platinum bismuth antimonide Pt3Bi2Sb (space group Cmcm), (131) face
functional: ML-DFT-PBEsol
work function: 4.47 eV

HgCd2Se2S (space group Cmc21), Au_Hg center, at the chemical potential limit most favorable to the defect
functional: ML-r²SCAN+rVV10 with HSE06 band edges
remark: further charges may be stable
formation energy with Fermi level in mid gap: 1.04 eV

amorphous 46Ta2O5-54SiO2 (mol%)
functional: ML-r²SCAN+rVV10
remark: a learned potential made the glass
formation energy: -3.00 eV/atom

magnesium cesium gallium fluoride MgCsGaF6 (space group P312), (0001) face, from the bulk band edges
functional: ML-DFT-r2SCAN
ionization energy: 7.15 eV

Ag2SnTe2Se (space group Cmc21), I on Te's site, in the growth that favours it most
functional: ML-r²SCAN+rVV10 with HSE06 band edges
remark: further charges may be stable
formation energy with Fermi level in mid gap: 0.84 eV

BaSnO3 (110) on top of KLaO2 (10-14)
functional: ML-r²SCAN+rVV10 with HSE06 band edges
valence offset (film less substrate): -1.83 eV

cesium francium manganese oxide Cs2FrMnO4 (space group Imm2)
functional: ML-DFT-HSE06
predicted band gap: 3.61 eV

barium gallium arsenide BaGa2As2 (space group P21/c)
functional: ML-r²SCAN+D4
bulk modulus: 44.4 GPa

Nb3Sb2Te5 (space group I-43m), N_Te center, at the chemical potential limit most favorable to the defect
functional: ML-r²SCAN with HSE06 band edges
remark: further charges may be stable
formation energy with Fermi level in mid gap: 4.46 eV

amorphous Te52Sn48 oxide
functional: ML-DFT-r2SCAN
remark: a learned potential made the glass
static dielectric constant: 16.2

beryllium zinc phosphide Be3ZnP4 (space group Pbcn)
functional: ML-r²SCAN+rVV10, quasi-harmonic to first order
mean linear thermal expansion at 300 K by r2SCAN: 8.5 10⁻⁶/K

magnesium nitride Mg5N3 (space group P4/mmm), (111) face
functional: ML-DFT-r2SCAN
adsorption energy of Cl by r2SCAN: -2.73 eV

CrLa intermetallic (space group Cmmm)
functional: ML-DFT-r2SCAN
energy of formation: 0.16 eV/atom

Ac3Sb4Ga4 (space group Immm)
functional: ML-DFT-r2SCAN
shear modulus: 20.3 GPa

La3SbO3 (10-2) surface (space group C2/m), from the bulk band edges
functional: ML-DFT-r2SCAN
ionization energy: 2.99 eV

ZrSi on Ga2AsP(110)
functional: ML-r²SCAN with HSE06 band edges
remark: this method failed a lab check
electron barrier: 0.94 eV

HfZr2AlBN6 (space group P21/c)
functional: ML-DFT-r2SCAN
hole mass: 0.97 m_e

amorphous 73.1SiO2-19.4CaO-7.5Ta2O5 (mol%)
functional: ML-r²SCAN+rVV10
remark: a learned potential made the glass
density: 3.27 g/cm³

lead titanium oxide PbTi3O7 (space group C2), V_O center
functional: ML-r²SCAN with HSE06 band edges
remark: further charges may be stable
transition level above valence band (+1/0): 3.10 eV

amorphous Co76B14Ca10
functional: ML-DFT-r2SCAN
remark: a learned potential made the glass; the modulus is about 15% above a fully relaxed glass's
Young's modulus: 116 GPa

Au (space group Fm-3m), dilute Bi solute
functional: ML-DFT-r2SCAN
heat of solution from its element: 0.75 eV

Ba2AsLaO6 (space group C2/m)
functional: ML-DFT-HSE06
electronic permittivity: 3.95

Ca4BiTe2Br (space group I4/mmm)
functional: ML-r²SCAN+rVV10
mean electron mass: 0.39 m_e

a-SiO2/a-HfO2 interface with Nb–Tl oxide interlayer (cation ratio 50:50)
functional: ML-DFT-r2SCAN
remark: a learned potential made the glass; this method failed a lab check; the HfO2 is largely crystalline
threshold shift: -0.640 V